formula & symmetry & system & theory & remark & result \\
\hline
BiSb$_3$Te$_6$ & R-3m, rhombohedral & interstitial Li atom (Li$_\text{i}$) & an ML model of the study of a defect (r²SCAN+rVV10, against HSE06's band edges) & further charges may be stable & E$_{form}$ (mid-gap Fermi level, growth conditions favoring the defect) 0.57 eV \\
K$_4$As$_3$ & Cmcm, orthorhombic & - & ML-r²SCAN+rVV10 & - & predicted bandgap 0.00 eV \\
ScMnS$_3$ & Pnma, orthorhombic & - & ML-HSE06 & - & predicted bandgap 0.43 eV \\
Ba$_2$SmSbO$_6$ & Fm-3m, cubic & - & ML-HSE06 & 4f levels left out & predicted bandgap 5.74 eV \\
Fm-3m TiN(100) on Fd-3m SrPd2(100) & - & - & ML-r²SCAN+rVV10 & this method failed a lab check & work of separation W$_{sep}$ 1.63 J m-2 \\
amorphous Si43Y32Mg18La7 oxide & - & - & ML-HSE06 & a learned potential made the glass & predicted electronic gap counting tail states 5.62 eV \\
C$_8$H$_9$NO$_4$Se & C2/c, monoclinic & - & ML-r²SCAN+rVV10 & - & compression modulus 16.2 GPa \\
SrIn$_2$I$_8$ & Immm, orthorhombic & - & ML-r²SCAN+rVV10 & - & electron effective mass m* 0.55 m₀ \\
Hf3AuN(0 1 0) slab & Cmcm, orthorhombic & - & ML-r²SCAN & - & γ$_{surf}$ 2.08 J m-2 \\
Al$_2$Si$_2$O$_7$ & C2/m, monoclinic & - & ML-r²SCAN & - & static dielectric constant 8.4 \\
stibiocolumbite (NbSbO$_4$) & - & - & ML-HSE06 & - & predicted bandgap 3.77 eV \\
non-crystalline Mg$_{0.85}$Ta$_{0.15}$O$_{0.75}$N$_{0.32}$ & - & - & ML-r²SCAN & a learned potential made the glass & energy of formation per atom -2.22 eV per atom \\
amorphous Al51Si32Sc17 oxynitride with 8% N & - & - & ML-r²SCAN & a learned potential made the glass & predicted electronic gap counting tail states 3.69 eV \\
Si$_6$Bi$_5$Sb$_5$S$_2$ & I-42m, tetragonal & - & ML-r²SCAN & - & ρ(300 K) 67 μΩ·cm \\
amorphous SiO$_2$/HfO$_2$ with a dipole layer of In oxide (10.9×10¹⁴ cations/cm²) & - & - & ML-r²SCAN & a learned potential made the glass; this method failed a lab check; the HfO2 is largely crystalline & V$_{th}$ shift -0.168 V \\
CaCl$_2$(110)/LaOF(100) heterojunction & - & - & ML-r²SCAN+rVV10 with HSE06 band edges & - & E$_v$(film) - E$_v$(substrate) -0.76 eV \\
In$_x$Ga$_{1-x}$As (x = 0.75)–In$_{0.125}$Al$_{0.1875}$Ga$_{0.6875}$Sb heterointerface, strained to In$_{0.0625}$Ga$_{0.9375}$Sb (001) & - & - & ML-HSE06 + SOC & this method failed a lab check & E$_v$(first layer) - E$_v$(second layer) -0.40 eV \\
La$_2$(CN$_2$)$_3$ & R3m, rhombohedral & - & ML-HSE06 & - & predicted bandgap 4.58 eV \\
non-crystalline Nb$_2$O$_5$-Ta$_2$O$_5$-TiO$_2$-ZrO$_2$ (molar ratio 31.3:17.9:32.8:17.9) & - & - & ML-r²SCAN+rVV10 & a learned potential made the glass & modulus of elasticity in tension 89 GPa \\
amorphous Sn23S68Se9 & - & - & ML-r²SCAN with HSE06's shift & a learned potential made the glass; this method failed a lab check & predicted Tauc band gap 1.56 eV \\
In0.1875Al0.625Ga0.1875As/In0.4375Ga0.5625As0.4375P0.5625 on GaAs(001) & - & - & ML-HSE06 + SOC & this method failed a lab check & E$_v$(first layer) - E$_v$(second layer) -0.09 eV \\
TbSb$_3$S$_6$(1 0 -2) surface & P2$_1$/m, monoclinic & - & ML-r²SCAN+D4 & 4f levels left out & valence band maximum below the vacuum level 5.61 eV \\
RaCa$_2$CdSe$_4$ & Cmmm, orthorhombic & substitutional Gd impurity at the Ca site (Gd$_\text{Ca}$) & an ML model of the study of a defect (r²SCAN, against HSE06's band edges, with one trapped carrier's self-interaction removed) & further charges may be stable & E$_{form}$ (mid-gap Fermi level, growth conditions favoring the defect) -0.51 eV \\
cubic Ir (100) on a rhombohedral LiCoO2 (0001) substrate, lattice match 2 & - & - & ML-r²SCAN+rVV10 with HSE06 band edges & this method failed a lab check & electron barrier height 2.52 eV \\
Y$_x$Bi$_{1-x}$InO$_3$ (x = 0.5)–NaTa$_x$Sb$_{1-x}$O$_3$ (x = 0.5) heterointerface, strained to Ba$_{0.5}$Pb$_{0.5}$TiO$_3$ (001) & - & - & an ML model of a dielectric-dependent hybrid + SOC & this method failed a lab check & E$_c$(second layer) - E$_c$(first layer) -0.57 eV \\
YAl0.5Sc0.5O3/AgTa0.5Nb0.5O3 on SrTiO3(001) & - & - & an ML model of a dielectric-dependent hybrid + SOC & this method failed a lab check & E$_c$(second layer) - E$_c$(first layer) -3.29 eV \\
crystalline Sc$_3$Ir/amorphous HfO$_2$ interface, with 4.5 interfacial O atoms per nm² & - & - & ML-r²SCAN & a learned potential made the glass; this method failed a lab check & effective work function (EWF) 3.44 eV \\
non-crystalline HfO$_2$-TiO$_2$-Al$_2$O$_3$-La$_2$O$_3$ (molar ratio 46.1:41.6:6.7:5.6) & - & - & ML-r²SCAN+rVV10 & a learned potential made the glass & density ρ 6.53 g/cc \\
Zr & P6$_3$/mmc, hexagonal & isolated Mo solute atom & ML-r²SCAN & - & solution energy relative to the elemental solute 1.24 eV \\
K$_2$AgTaO$_4$(0 1 0) surface & Fddd, orthorhombic & - & ML-r²SCAN+rVV10 & - & γ$_{surf}$ 0.50 J m-2 \\
Tm$_5$Te$_8$(3 1 -1) surface & C2/m, monoclinic & - & ML-r²SCAN+rVV10 & - & γ$_{surf}$ 0.52 J m-2 \\
GaSe & R3m, rhombohedral & interstitial H atom (H$_\text{i}$), at the chemical potential limit most favorable to the defect & ML-r²SCAN+rVV10 with HSE06 band edges & further charges may be stable & E$_{form}$ (E$_F$ at midgap) 1.78 eV \\